Learned estimates of DFT results for known or invented materials (not simulated directly)

ML-r2SCAN with HSE06 band edges gives a vacancy on the Ge sublattice in pyrochlore scandium pyrogermanate (in the growth environment that most promotes this defect) (remark: further charges may be stable) a defect formation energy at mid-gap of 4.82 eV.

ML-r2SCAN with HSE06 band edges predicts that a substitutional W impurity at the La site in Bi₃LaTe₆ in C2/m, No. 12 (in the growth environment that most promotes this defect) (remark: further charges may be stable) has a defect formation energy at mid-gap of 1.79 eV.

ML-r2SCAN with HSE06 band edges gives a substitutional Mg impurity at the Ga site in Ga₄AsP₃ in P4̄3m, No. 215 (in the growth environment that most promotes this defect) (remark: further charges may be stable) a defect formation energy at mid-gap of 0.37 eV.

an ML model of the study of a defect (r2SCAN+rVV10, against HSE06's band edges) predicts that a vacancy on the S sublattice in BiOS in I4/mmm, No. 139 (remark: further charges may be stable) has a defect formation energy E_f (E_F at midgap, most favorable chemical potentials) of 0.38 eV.

ML-r2SCAN with HSE06 band edges predicts that Mg on Lu's site in LuNbO4 in C2/c (in the growth that favours it most) (remark: further charges may be stable) has a defect formation energy at mid-gap of 0.60 eV.

ML-r2SCAN with HSE06 band edges predicts that a substitutional K impurity at the Ba site in barium antimonate (BaSb₂O₆) in P3̄1m, No. 162 (in the growth environment that most promotes this defect) (remark: further charges may be stable) has a defect formation energy at mid-gap of 0.81 eV.

an ML model of the study of a defect (r2SCAN+rVV10, against HSE06's band edges, with one trapped carrier's self-interaction removed) gives Mg on Be's site in BeS in P63mc (remark: further charges may be stable) a defect formation energy E_f (E_F at midgap, most favorable chemical potentials) of 0.84 eV.

ML-r2SCAN+rVV10 with HSE06 band edges gives a vacancy on the K sublattice in KCsS in Pnma, No. 62 (in the growth environment that most promotes this defect) (remark: further charges may be stable) a defect formation energy at mid-gap of 0.06 eV.

ML-r2SCAN with HSE06 band edges predicts that a substitutional Ho impurity at the Cu site in AlGaCu₂O₄ in P3̄m1, No. 164 (in the growth environment that most promotes this defect) (remark: further charges may be stable) has a defect formation energy at mid-gap of 5.38 eV.

ML-r2SCAN with HSE06 band edges predicts that a native O interstitial in Si₅O₉Te in P2₁, No. 4 (in the growth environment that most promotes this defect) (remark: further charges may be stable) has a defect formation energy at mid-gap of 2.35 eV.

an ML model of the study of a defect (r2SCAN, against HSE06's band edges, with one trapped carrier's self-interaction removed) predicts that Al on Si's site in Mg2SiS4 in Pnma (remark: further charges may be stable) has a defect formation energy E_f (E_F at midgap, most favorable chemical potentials) of -0.20 eV.

ML-r2SCAN+rVV10 with HSE06 band edges gives a substitutional Se impurity at the F site in Te₂O₃F₂ in P1̄, No. 2 (in the growth environment that most promotes this defect) (remark: further charges may be stable) a defect formation energy at mid-gap of 1.94 eV.

an ML model of the study of a defect (r2SCAN, against HSE06's band edges, with one trapped carrier's self-interaction removed) gives O on Te's site in MgZn2BeTe4 in Pc (remark: further charges may be stable) a defect formation energy E_f (E_F at midgap, most favorable chemical potentials) of 2.76 eV.

ML-r2SCAN+rVV10 with HSE06 band edges predicts that a substitutional Sc impurity at the Al site in aluminum antimonide (AlSb) in P6₃mc, No. 186 (in the growth environment that most promotes this defect) (remark: further charges may be stable) has a defect formation energy at mid-gap of 1.44 eV.

ML-r2SCAN+rVV10 with HSE06 band edges gives La on Ba's site in Ba2SiSe4 in P21/m (in the growth that favours it most) (remark: further charges may be stable) a defect formation energy at mid-gap of 0.50 eV.

ML-r2SCAN with HSE06 band edges gives interstitial Bi in BiNbO4 in I41/a (in the growth that favours it most) (remark: further charges may be stable) a defect formation energy at mid-gap of 2.69 eV.

ML-r2SCAN with HSE06 band edges gives a Cu-on-In antisite defect in ZrInCuSe₃ in Cmcm, No. 63 (in the growth environment that most promotes this defect) (remark: further charges may be stable) a defect formation energy at mid-gap of 0.43 eV.

an ML model of the study of a defect (r2SCAN+rVV10, against HSE06's band edges) gives an interstitial H atom in HfSc₃Tl₃S₈ in R3̄m, No. 166 (remark: further charges may be stable) a defect formation energy E_f (E_F at midgap, most favorable chemical potentials) of 1.57 eV.

ML-r2SCAN+rVV10 with HSE06 band edges predicts that a substitutional W impurity at the S site in barium zirconium sulfide (BaZrS₃) in Pnma, No. 62 (in the growth environment that most promotes this defect) (remark: further charges may be stable) has a defect formation energy at mid-gap of 1.91 eV.

ML-r2SCAN+rVV10 with HSE06 band edges gives a substitutional Sr impurity at the In site in indium(III) selenide (In₂Se₃) in I4₁md, No. 109 (in the growth environment that most promotes this defect) (remark: further charges may be stable) a defect formation energy at mid-gap of 1.47 eV.

ML-r2SCAN with HSE06 band edges gives Ho on La's site in BaLa2O4 in Fd-3m (in the growth that favours it most) (remark: further charges may be stable) a defect formation energy at mid-gap of 0.36 eV.

ML-r2SCAN with HSE06 band edges predicts that a vacancy on the S sublattice in CuIn₅Y₄SrS₁₅ in P1̄, No. 2 (in the growth environment that most promotes this defect) (remark: further charges may be stable) has a defect formation energy at mid-gap of 1.63 eV.

ML-r2SCAN with HSE06 band edges predicts that an In-on-Cu antisite defect in GaIn₂Cu₃Se₆ in C2, No. 5 (in the growth environment that most promotes this defect) (remark: further charges may be stable) has a defect formation energy at mid-gap of 0.49 eV.

ML-r2SCAN+rVV10 with HSE06 band edges gives Al on Cd's site in Cd5Te4S in Imm2 (in the growth that favours it most) (remark: further charges may be stable) a defect formation energy at mid-gap of 0.04 eV.

ML-r2SCAN with HSE06 band edges predicts that a substitutional Bi impurity at the Sn site in Ta₂SnO₆ in C2/c, No. 15 (in the growth environment that most promotes this defect) (remark: further charges may be stable) has a defect formation energy at mid-gap of 0.44 eV.

ML-r2SCAN+rVV10 with HSE06 band edges gives N on O's site in UO3 in Cmcm (in the growth that favours it most) (remark: further charges may be stable) a defect formation energy at mid-gap of 3.74 eV.

ML-r2SCAN+rVV10 with HSE06 band edges predicts that a Cu-on-Sr antisite defect in CuYSrSe₂S in Cmcm, No. 63 (in the growth environment that most promotes this defect) (remark: further charges may be stable) has a defect formation energy at mid-gap of 0.68 eV.

ML-r2SCAN with HSE06 band edges gives a substitutional Cr impurity at the Si site in wurtz-stannite CdAg₂SiS₄ (in the growth environment that most promotes this defect) (remark: further charges may be stable) a defect formation energy at mid-gap of 0.97 eV.

ML-r2SCAN with HSE06 band edges predicts that a vacancy on the O sublattice in rubidium metavanadate (RbVO₃) in R3c, No. 161 (in the growth environment that most promotes this defect) (remark: further charges may be stable) has a defect formation energy at mid-gap of -0.64 eV.

an ML model of the study of a defect (r2SCAN, against HSE06's band edges) predicts that an interstitial H atom in scandium disilicate (Sc₂Si₂O₇) in Fd3̄m, No. 227 (remark: further charges may be stable) has a defect formation energy E_f (E_F at midgap, most favorable chemical potentials) of 1.81 eV.

ML-r2SCAN with HSE06 band edges gives F on O's site in Li5TaO5 in C2/m (in the growth that favours it most) (remark: further charges may be stable) a defect formation energy at mid-gap of -0.78 eV.

ML-r2SCAN+rVV10 with HSE06 band edges gives an interstitial H atom in PdBaTe in I4₁md, No. 109 (in the growth environment that most promotes this defect) (remark: further charges may be stable) a defect formation energy at mid-gap of 0.95 eV.